Surrogate-model predictions for real and hypothetical materials (not calculations).

single-layer α-In₂Se₃ (tetrahedral In down) contacted by Bi(0001)
functional: ML-r2SCAN+rVV10 with HSE06 band edges
remark: this method failed a lab check
n-type Schottky barrier: 0.32 eV

single-layer MoSi₂N₄ contacted by Nb₂CS₂
functional: ML-r2SCAN+rVV10 with HSE06 band edges
remark: this method failed a lab check
n-type Schottky barrier: 1.90 eV